Machine-learning estimates, not calculations

1. hexagonal Na₃P(101̄0)/α-Cr₂O₃(0001): ML-predicted r2SCAN+rVV10 W_sep 2.22 J m⁻²
2. rhombohedral Ge₄As₂Te₇(0001)/cubic CsBr(110): ML-predicted r2SCAN+rVV10 W_sep 0.23 J m⁻²